Surrogate-model predictions

When TaB2 (10-11) on ThTe (110) is calculated with ML-predicted r2SCAN+rVV10, the work of separation is 2.12 J/m².
We ran ML-predicted r2SCAN+rVV10 on Nb3Si2 (100) on BAs (110) (remark: this method failed a lab check: work of separation) and found that its work of separation is 2.4 J/m².
We ran ML-predicted r2SCAN+rVV10 on LiPd (10-11) on Ag2O (110) (remark: this method failed a lab check: work of separation) and found that its work of separation is 2.51 J/m².
We ran ML-predicted r2SCAN+rVV10 on CdF2 (110) on NaCl (100) and found that its work of separation is 0.42 J/m².
When Fm-3m Ir(111) on F-43m BeTe(100) is calculated with ML-predicted r2SCAN+rVV10 (remark: this method failed a lab check: work of separation), the work of separation is 2.3 J/m².
We ran ML-predicted r2SCAN+rVV10 on Pnma Fe3C(110) on P6/mmm YCu5(11-21) and found that its work of separation is 3.24 J/m².
We ran ML-predicted r2SCAN+rVV10 on ScSe (100) on TiW (100) [bcc (100)] and found that its work of separation is 1.94 J/m².
When P42/mnm RuO2(100) on F-43m YNiSb(110) is calculated with ML-predicted r2SCAN+rVV10 (remark: this method failed a lab check: work of separation), the work of separation is 2.91 J/m².
When LaRu2 (100) on CoGa (110) is calculated with ML-predicted r2SCAN+rVV10, the work of separation is 3.15 J/m².
When Zr5Al3C (10-11) on tetragonal YSi2 (103) is calculated with ML-predicted r2SCAN+rVV10, the work of separation is 2.81 J/m².
When Sc (0001) in contact with B-ended YB2 (0001) is calculated with ML-predicted r2SCAN+rVV10 (remark: this method has passed no lab check, and failed one on pairs that react), the work of separation is 7.22 J/m².
When Lu2O3 (100) on OsAl2 (001) is calculated with ML-predicted r2SCAN+rVV10, the work of separation is 1.51 J/m².